Within ML-hybrid DFT (HSE06), RbCoIrF6 (space group P-1) is found to have an estimated band gap of 3.5 eV.

Within ML-hybrid DFT (HSE06), Na8Si8S15O5 (space group P-3) is found to have an estimated band gap of 4.5 eV.

Ba15HgTe8Se8 (space group C2) was studied in ML-HSEsol, where its estimated band gap equals 2.2 eV.

Ca16BaZn7P16 (space group P1) was studied in ML-HSEsol, where its estimated band gap equals 1.5 eV.

C18H10Cl2 (space group P-1) was studied in ML-hybrid DFT (HSE06), where its estimated band gap equals 3.0 eV.

Sr4Ge3PbSe8 (space group C2/m) was studied in ML-hybrid DFT (HSE06), where its estimated band gap equals 1.8 eV.

Within ML-hybrid DFT (HSE06), NaAgBiCl5 (space group P2_12_12_1) is found to have an estimated band gap of 3.9 eV.

RbCuInAlTe4 (space group I-4) was studied in ML-DD-RSH-CAM with spin-orbit coupling, where its estimated band gap equals 2.0 eV.

Within ML-hybrid DFT (HSE06), ZrTe7S8O32 (space group P1) is found to have an estimated band gap of 4.1 eV.

Ca3Fe6As3PdO20 (space group Pm) was studied in ML-hybrid DFT (HSE06), where its estimated band gap equals 1.8 eV.

zinc aluminum telluride (space group P-42m) was studied in ML-hybrid DFT (HSE06), where its estimated band gap equals 2.1 eV.

Within ML-DD-RSH-CAM with spin-orbit coupling, CuScSe2 (space group I-42d) is found to have an estimated band gap of 2.9 eV.

BeTaNF4 (space group P4/nmm) was studied in ML-HSE06+D3, where its estimated band gap equals 3.7 eV.

Within ML-hybrid DFT (HSE06), C15H13KN2OW2 (space group P-1) is found to have an estimated band gap of 2.8 eV.

Pb3ZrO5 (space group P-1) was studied in ML-DD-RSH-CAM with spin-orbit coupling, where its estimated band gap equals 3.4 eV.

Within ML-hybrid DFT (HSE06), Rb3Ce2ScTe6 (space group C2/m) is found to have an estimated band gap of 2.6 eV.

Within ML-hybrid DFT (HSE06), Ba2TaSi4PN10 (space group Pc) is found to have an estimated band gap of 3.6 eV.

Within ML-hybrid DFT (HSE06), Zr2RhAu3 (space group P4mm) is found to have an estimated band gap of 0.0 eV.

BiMgAsFBr (space group R3m) was studied in ML-HSE06+D3, where its estimated band gap equals 1.4 eV.

UTe3O12 (space group R-3) was studied in ML-hybrid DFT (HSE06), where its estimated band gap equals 3.6 eV.

Ge24H30Fe4O14 (space group P-1) was studied in ML-hybrid DFT (HSE06), where its estimated band gap equals 1.6 eV.

Within ML-hybrid DFT (HSE06), Sr5O2(TaO4)2 (space group P2_1) is found to have an estimated band gap of 4.8 eV.

MnSi2P4 (space group Cm) was studied in ML-hybrid DFT (HSE06), where its estimated band gap equals 0.7 eV.

Within ML-GW (G0W0 from r2SCAN), HgCd3Se4 (space group P-43m) is found to have an estimated band gap of 1.1 eV.

C28H22F4O4 (space group P-1) was studied in ML-hybrid DFT (HSE06), where its estimated band gap equals 3.5 eV.

Ag2P3O9 (space group P6_3/mcm) was studied in ML-hybrid DFT (HSE06), where its estimated band gap equals 0.0 eV.

Rb6Sr3Mg6S8O4 (space group P2/c) was studied in ML-hybrid DFT (HSE06), where its estimated band gap equals 3.9 eV.

Within ML-hybrid DFT (HSE06), Mg2Ga4O2S5Cl2 (space group P-3m1) is found to have an estimated band gap of 2.6 eV.

Within ML-hybrid DFT (HSE06), LiZn3InHgTe2S4 (space group P1) is found to have an estimated band gap of 2.1 eV.

Within ML-hybrid DFT (HSE06), Ta3SbSe6 (space group P4/mmm) is found to have an estimated band gap of 0.0 eV.

Within ML-hybrid DFT (HSE06), Sr2(SO4)2·H2O (space group P3_121) is found to have an estimated band gap of 7.6 eV.

ZnInPS (space group P-1) was studied in ML-hybrid DFT (HSE06), where its estimated band gap equals 1.9 eV.